Rough figures, taken from calculations and perturbed at random.

This section concerns a N_O-W_Hf pair in monoclinic HfZrO4 (Pc, ordered mixed crystal) (remark: a level of N_O–W_Hf may be missing), whose binding energy (positive if they attract) (between neutral defects) in approximate HSE06 is about 2.7 eV.
The approximate HSE06 functional places the metastable transition level above valence band (+2/+1) for N on O's site next to Ti on Hf's site in HfO2 (Pca21) at 1.5 eV.
Our approximate r²SCAN estimate of the transition level above valence band (+1/0) for a Mg_In-V_In pair in bixbyite In2O3 (remark: the host may rearrange around Mg_In–v_In(+1)) is about 0.09 eV.
The value we adopt for the approximate r²SCAN binding energy (positive if they attract) (Li_Ga(-1) + Mn_Ga(+1) → Li_Ga–Mn_Ga(0)) of Li on Ga's site next to Mn on Ga's site in wurtzite GaN (P63mc) is 1.7 eV.
For a substitutional N impurity (As or P site) at the In0.5Al0.5As/InP(001) interface (1.43×10¹⁴ cm⁻²), the energy relative to the main interface site (in place of P, in the sixth atomic layer of InP) at the approximate r²SCAN level of theory is 0.36 eV.
In this work, the migration barrier (in all three dimensions) for interstitial Li (Li_i) diffusion in zincblende GaP (charge state +1) at the approximate r²SCAN level is 0.12 eV.
Property: segregation energy from the bulk; system: Sb for Si in plane 2 (site 2, with 4 Si as neighbours) at a contact of amorphous Ti0.50Si0.50 on Si, sample 10; approximate r2SCAN (VASP, relaxed, force limit: 0.01, spin orbit: False) value: about -0.76 eV.
Evaluating the binding energy (positive if they attract) (Fermi level at the conduction band's bottom) for a P_Te-V_Zn pair in cubic ZnTe (F-43m) (remark: P_Te–v_Zn can rearrange into a lower defect) with approximate HSE06 gives -1.6 eV.
This section concerns a film of Sr3Sn2O7(100) on perovskite CaSnO3(010), whose conduction offset (film less substrate) in approximate r2SCAN+rVV10 with HSE06 band edges is about -0.08 eV.
Property: top of the highest hop in which the guest moves; system: Be migration by the vacancy mechanism in ZnO (P63mc, wurtzite, on Zn's site, paired with a vacancy of Zn, charge -2); approximate r²SCAN value: 1.38 eV.
Note that the approximate r2SCAN with HSE06 band edges electron barrier for Si(111) with a V3Si overlayer, with Au segregation (remark: this method failed its lab check) is 0.50 eV.
Approximate r²SCAN | a Ga_Zr-N_O pair in monoclinic ZrO2 | metastable transition level above valence band (+2/+1) | 1.44 eV
